Machine-learning estimates for materials that may not exist:

| Formula | Symmetry | Case | Method | Work function Φ [eV] |
|---|---|---|---|---|
| Ni10 Pt12 Ta2 U1 | Pm-3, #200 | (211)-oriented surface | ML-r²SCAN | 4.64 |
| La4 Ni2 Zn3 | P2/m, #10 | (010)-oriented surface | ML-r2SCAN+rVV10 | 3.09 |
| Ru1 V2 | I4/mmm, #139 | (001)-oriented surface | ML-r²SCAN | 3.60 |
| DyMgP2 | Pbcm | (010) surface | ML-r2SCAN+rVV10 | 4.10 |
| B8 Ho1 Pt24 U7 | P4mm, #99 | (001)-oriented surface | ML-r²SCAN | 4.41 |
| N9 Sc1 Ti9 | P-1, #2 | (103)-oriented surface | ML-r²SCAN | 2.75 |
| Mg3 Pt5 | C2/c, #15 | (31-3)-oriented surface | ML-r²SCAN | 4.63 |
| Mn1 Ni2 Pd5 S2 | P1, #1 | (01-1)-oriented surface | ML-r²SCAN | 4.81 |
| Bi2 Mo1 | C2/m, #12 | (10-1)-oriented surface | ML-r2SCAN+rVV10 | 4.21 |
| Ir3 Zr1 | P63/mmc, #194 | (21-31)-oriented surface | ML-r²SCAN | 4.59 |
| La2 Mg1 Sn2 | P4/mbm, #127 | (201)-oriented surface | ML-r²SCAN | 3.50 |
| Mn1 Ni5 Sn3 | P63/mcm, #193 | (10-12)-oriented surface | ML-r²SCAN | 4.44 |